| Crystal | Space group | Functional | Remark | Result |
|---|---|---|---|---|
| Ge7Ir3Pd4Rh | C222, no. 21 | ML-DFT (r2SCAN) | - | formation energy -0.37 eV/atom |
| amorphous Ti0.6Al0.4Ge2 on GaN | - | ML-r2SCAN with hybrid band edges | a learned potential made the glass; this method failed a lab check | conduction band discontinuity (Ti0.6Al0.4Ge2 minus GaN) 0.73 eV |